{"formula": "Er deposited on InGaP2(110)", "xc": "ML-r²SCAN", "interfacial energy per unit area (γ_int) [J/m^2]": -3.59}
{"formula": "Dy3GaS6", "sg": "Cmc21, #36", "case": "(110) facet", "xc": "ML-r²SCAN", "surface energy [J/m^2]": 0.62}